Estimates for ideal, clean interfaces

formula & method & remark & result \\
\hline
Cu₃NbS₄(100) (P4̄3m)/SrWO₄(001) (I4₁/a) & surrogate r²SCAN+rVV10 & - & work of separation (WoS) 0.74 J/m2 \\
Ir(100) (Fm3̄m)/AgTaF₆(110) (P4₂/mcm) & surrogate r²SCAN+rVV10 & this method failed a lab check: work of separation & work of separation (WoS) 1.1 J/m2 \\
LaSe(100) (Fm3̄m)/MgAu(100) (Pm3̄m) & surrogate r²SCAN+rVV10 & - & work of separation (WoS) 1.54 J/m2 \\
Im-3m Fe(111) on C2/m AlNbO4(001) & surrogate r²SCAN+rVV10 & this method failed a lab check: work of separation & work of separation (WoS) 1.22 J/m2 \\
Hf₅Si₃(101̄1) (P6₃/mcm)/Pm(0001) (P6₃/mmc) & surrogate r²SCAN+rVV10 & - & work of separation (WoS) 2.65 J/m2 \\
YZn(111) (Pm3̄m)/SrCuAs(0001) (P6₃/mmc) & surrogate r²SCAN+rVV10 & this method failed a lab check: work of separation & work of separation (WoS) 1.76 J/m2 \\
HfRu(111) (Pm3̄m)/ZrB₁₂(111) (Fm3̄m) & surrogate r²SCAN+rVV10 & - & work of separation (WoS) 5.32 J/m2 \\
CoSn(202̄1) (P6/mmm)/NbN(100) (Fm3̄m) & surrogate r²SCAN+rVV10 & - & work of separation (WoS) 1.98 J/m2 \\
SbI₃(0001) (R3̄)/SnS₂(0001) (P3̄m1) & surrogate r²SCAN+rVV10 & - & work of separation (WoS) 0.2 J/m2 \\
Mg(0001) on Ti-ended CaTiO3(010) (orthorhombic perovskite structure) & surrogate r²SCAN+rVV10 & this method failed a lab check: a work of adhesion's change between two substrates & interfacial cleavage energy 1.19 J/m2 \\
Ca(111) (Fm3̄m)/MoN(112̄0) (P6₃mc) & surrogate r²SCAN+rVV10 & - & work of separation (WoS) 2.59 J/m2 \\
ScS(100) (Fm3̄m)/Ba₂OTe(001) (P4/nmm) & surrogate r²SCAN+rVV10 & this method failed a lab check: work of separation & work of separation (WoS) 0.41 J/m2 \\
HfB₂(101̄1) (P6/mmm)/LaTe(100) (Fm3̄m) & surrogate r²SCAN+rVV10 & - & work of separation (WoS) 2.26 J/m2 \\
ZrN(100) (Fm3̄m)/RhSi(100) (P2₁3) & surrogate r²SCAN+rVV10 & - & work of separation (WoS) 2.65 J/m2 \\
Sb(0001)/PtSi(111) (MnP structure) stack & surrogate r²SCAN+rVV10 & this method has passed no lab check, and failed one on pairs that react & interfacial cleavage energy 1.05 J/m2 \\
Ru₇B₃(0001) (P6₃mc)/YVO₄(100) (I4₁/amd) & surrogate r²SCAN+rVV10 & this method failed a lab check: work of separation & work of separation (WoS) 1.39 J/m2 \\
I4/mcm Co2B(101) on P-3m1 SrZn2P2(10-11) & surrogate r²SCAN+rVV10 & this method failed a lab check: work of separation & work of separation (WoS) 2.06 J/m2 \\
AgMg(110)/PbWO₄(001) (scheelite structure) stack & surrogate r²SCAN+rVV10 & this method failed a lab check: a work of adhesion's change between two substrates & interfacial cleavage energy 0.88 J/m2 \\
I4/mcm Hf2Ge(101) on P63/mmc Ti2InN(0001) & surrogate r²SCAN+rVV10 & - & work of separation (WoS) 3.71 J/m2 \\
Ni₃S₂(101̄1) (R32)/YCu₅(101̄0) (P6/mmm) & surrogate r²SCAN+rVV10 & - & work of separation (WoS) 2.62 J/m2 \\
LaPb₃(100) (Pm3̄m)/MgCN₂(011̄2) (R3̄m) & surrogate r²SCAN+rVV10 & this method failed a lab check: work of separation & work of separation (WoS) 0.83 J/m2 \\
MoP(101̄0) (P6̄m2)/NbIr(101) (P4/mmm) & surrogate r²SCAN+rVV10 & - & work of separation (WoS) 3.69 J/m2 \\
GdScO₃(110) (Pnma)/MgTi₂O₅(110) (Cmcm) & surrogate r²SCAN+rVV10 & - & work of separation (WoS) 1.8 J/m2 \\
V(110)/Nb₂O₅(111) (B-type pentoxide structure) stack & surrogate r²SCAN+rVV10 & this method failed a lab check: a work of adhesion's change between two substrates & interfacial cleavage energy 3.29 J/m2 \\